Estimates, from a fitted model

FeAg2SnSe4 (I-42m), ML-estimated point of fusion: 877 K (RT)
RT ML-estimated melting point of Ba3N0.94As0.04Bi0.4Sb0.6: 1545 K